Estimates for ideal, clean interfaces

| Formula | Theory | Remark | Work of separation (WoS) [J m⁻²] |
|---|---|---|---|
| monoclinic CoGe(100) covered by cubic LaSe(100) | estimated r²SCAN+rVV10 | - | 1.9 |
| cubic PbS(110) covered by hexagonal LaGa₂(10-12) | estimated r²SCAN+rVV10 | this method failed a lab check: work of separation | 1.5 |